Crystal  Symmetry  Case  Functional  Remark  Result
melt-quenched amorphous Si22.1W10.5Sr3.6O33.2N30.6  -  -  ML-r2SCAN with HSE06's shift  a learned potential made the glass; this method failed a lab check  predicted Tauc band gap 3.52 eV
AsIrTe  F-43m  at 300 K  ML-r2SCAN meta-GGA  -  isotopically pure lattice thermal conductivity 22.2 W/(m K)
amorphous As21Si21Sb5Se53  -  -  ML-r2SCAN+rVV10  a learned potential made the glass  Young's modulus of elasticity 15.2 GPa
calcium  Im-3m  W in dilute solid solution  ML-r2SCAN meta-GGA  -  heat of solution ΔH_sol from the pure element 2.30 eV